# Output of a DFT surrogate (not calculations)

When Fm-3m NaH(100) on Fddd BaAu2P4(001) is calculated with ML-r2SCAN+rVV10 with HSE06 band edges, the valence offset (film less substrate) is -1.19 eV. When Si(111) [Fd$\bar{3}$m] grown on Si(110) [Fd$\bar{3}$m], fit 2 is calculated with ML-r2SCAN+rVV10 with HSE06 band edges, the valence offset (film less substrate) is 0.10 eV. We ran ML-r2SCAN+rVV10 with HSE06 band edges on SrO(100) [Fm$\bar{3}$m] grown on TmNiSb(110) [F$\bar{4}$3m] (remark: 4f levels left out) and found that its valence offset (film less substrate) is -3.59 eV. We ran ML-r2SCAN+rVV10 with HSE06 band edges on TaRuSb(110) [F$\bar{4}$3m] grown on SrBi$_2$O$_4$(100) [C2/m] and found that its valence offset (film less substrate) is 2.81 eV. When R-3m MgCN2(01-12) on I-42m Cu2ZnGeS4(001) is calculated with ML-r2SCAN+rVV10 with HSE06 band edges, the valence offset (film less substrate) is -1.62 eV. We ran ML-r2SCAN+rVV10 with HSE06 band edges on XeF$_4$(11$\bar{1}$) [P2$_1$/c] grown on BiI$_3$(01$\bar{1}$2) [R$\bar{3}$] and found that its valence offset (film less substrate) is -2.64 eV. When P3121 Te(10-10) on I-4 Hg2GeSe4(001) is calculated with ML-r2SCAN+rVV10 with HSE06 band edges, the valence offset (film less substrate) is 0.82 eV. We ran ML-r2SCAN+rVV10 with HSE06 band edges on Pnma YF3(101) on P-3m1 Li2CeN2(0001) and found that its valence offset (film less substrate) is -6.42 eV.